Learned estimates of DFT results for possibly hypothetical materials (not first-principles results).

[ML-DD-RSH-CAM] C6H4Mo4O3Zn (space group P21/c), N on O's site (remark: further charges may be stable): transition level above valence band (0/-1) = 0.88 eV
[ML-r²SCAN and r²SCAN+rVV10] MnGa9Cu3Se16 (space group P1): static permittivity = 10.4
[ML-r2SCAN] La2NiAu (space group Pmc21, orthorhombic): estimated band gap = 0.00 eV
[ML-r2SCAN] a-SiO2/a-HfO2 (oxide layer: 75% Na + 25% Sr) (remark: a learned potential made the glass; this method failed a lab check; the HfO2 is largely crystalline): threshold shift = -1.528 V
[ML-r2SCAN] Sr2Pt3Al5 (space group Cmc21, orthorhombic): plasma frequency = 3.28 eV
[ML-HSE06] SrGa4C2N2 (space group P42/m): estimated band gap = 1.68 eV
[ML-r²SCAN with HSE06 band edges] Ru2B3 on AlGaN2(10-10) (remark: this method failed a lab check): electron barrier = 1.69 eV
[ML-r²SCAN+U] Na7V6Ni5B7O34 (space group C2, monoclinic): bulk modulus = 94 GPa
[ML-r²SCAN+rVV10] ordered Ca0.5Sr0.5Se(0001) surface (space group R-3m, rhombohedral): ionization energy = 4.24 eV
[ML-r2SCAN] non-crystalline Ba0.44Te0.41Si0.15 (remark: a learned potential made the glass): static dielectric constant = 16.7
[ML-HSE06] NaMoSbO5 (space group P-1, triclinic): estimated band gap = 3.71 eV
[ML-r²SCAN+rVV10 with HSE06 band edges] bixbyite-type In2O3(110) covered by NiAl(110): electron barrier = -0.34 eV
[ML-r²SCAN+D3] non-crystalline S0.53Te0.27Ga0.13Se0.07 (remark: a learned potential made the glass): formation energy = -0.17 eV/atom
[ML-r²SCAN+U and HSE06] Ca3ZnMnO6 (space group R-3c, rhombohedral): static permittivity = 15.8
[ML-r²SCAN+rVV10] amorphous Sn46In45Cu9 oxide (remark: a learned potential made the glass): Young's modulus = 115 GPa
[ML-r²SCAN with HSE06 band edges] WIr3 on H-terminated diamond(111) (remark: this method failed a lab check): electron barrier = 4.68 eV